{"compound": "Sr8Au3In2", "space_group": "P4mm", "method": "ML-DFT (r2SCAN)", "interband ε2 at 1.25 eV": 22}
{"compound": "TaCa₂Al₃", "space_group": "Cmmm", "method": "ML-DFT (r2SCAN)", "interband ε2 at 1.25 eV": 23}
{"compound": "Rh2AlSi", "space_group": "Pmm2", "method": "ML-DFT (r2SCAN)", "interband ε2 at 1.25 eV": 16}
{"compound": "Ca₃HfMg₃₀Al₈Ga", "space_group": "Fmmm", "method": "ML-DFT (r2SCAN)", "interband ε2 at 1.25 eV": 54}
{"compound": "CoRhGa₂", "space_group": "P4/mmm", "method": "ML-DFT (r2SCAN)", "interband ε2 at 1.25 eV": 21}
{"compound": "TaMnSi4", "space_group": "C2/m", "method": "ML-DFT (r2SCAN)", "interband ε2 at 1.25 eV": 13}
{"compound": "Mo₃Ni", "space_group": "Pm-3n", "method": "ML-DFT (r2SCAN)", "interband ε2 at 1.25 eV": 62}
{"compound": "AgY2Zn2", "space_group": "Cmcm", "method": "ML-DFT (r2SCAN)", "interband ε2 at 1.25 eV": 24}
{"compound": "Ca₂Zn₄In₃Ge", "space_group": "P-4m2", "method": "ML-DFT (r2SCAN)", "interband ε2 at 1.25 eV": 19}
{"compound": "BaAlGe", "space_group": "P6₃/mmc", "method": "ML-DFT (r2SCAN)", "interband ε2 at 1.25 eV": 9}
{"compound": "Si₂MgGa", "space_group": "P2₁/m", "method": "ML-DFT (r2SCAN)", "interband ε2 at 1.25 eV": 9}
{"compound": "SnCuP", "space_group": "Cmcm", "method": "ML-r²SCAN+rVV10", "interband ε2 at 1.25 eV": 18}
{"compound": "NaEuHf₂H₉", "space_group": "Pm-3m", "method": "ML-DFT (r2SCAN)", "interband ε2 at 1.25 eV": 5.2}
{"compound": "V₂GaC", "space_group": "R3m", "method": "ML-DFT (r2SCAN)", "interband ε2 at 1.25 eV": 22}
{"compound": "Hf2NiCrCu2Al2", "space_group": "P-4m2", "method": "ML-DFT (r2SCAN)", "interband ε2 at 1.25 eV": 27}
{"compound": "Rb₄Ga₇AgBi₃Sb₇", "space_group": "P4/mmm", "method": "ML-r²SCAN+rVV10", "interband ε2 at 1.25 eV": 14}